Estimates, from a fitted model

# ML-estimated forbidden gap [electron volts]; ML-estimated volume per atom [Å³]; ML-estimated Young's modulus [GPa]; ML-estimated enthalpy of formation [eV/at.]; ML-estimated melting temperature T_m [K]
BaTlInSe3: 1.95 31.0 38 -1.2 1100
Hg2AlSmSe5: 1.73 26.1 51 -1.0 1200
As0.9Bi0.1NdO4: 4.31 13.37 140 -2.6 1700
ScAg0.94Tl0.06S2: 1.93 19.83 73 -1.4 1500
Mg2SrAs2: 1.69 25.0 90 -1.1 1800
LiCaAs: 1.79 20.7 90 -1.2 1600
OsFeSr2O6: 1.14 12.23 170 -2.3 1900
Ta2Rb3AsSe11 [Cc]: 1.52 29.1 24 -0.8 920